Estimates, from a fitted model

Columns: ML-estimated average atomic volume [Å³]; ML-estimated linear thermal expansivity [×10⁻⁶ K⁻¹]; ML-estimated formation enthalpy [eV/at.]; ML-estimated shear modulus [GPa]
H₄La₂Pd 14.26, 14.5, -0.68, 32.2
MgO₄Tm₂ 12.93, 9.0, -3.68, 73
Ge₂P₂Pb 22.5, 10.8, -0.12, 25.8
BaNiO₁₀Pb₅ 15.30, 12.5, -1.35, 36.2
Cr₂GeO₄ 11.15, 8.4, -2.06, 70
InAg5BP2NO9 13.00, 12.1, -1.48, 24.2
CCdLi₃O₇P 10.57, 16.7, -2.21, 33.7
Zr₀.₉Y₀.₁O₁.₉₂₆ 11.64, 9.0, -3.80, 83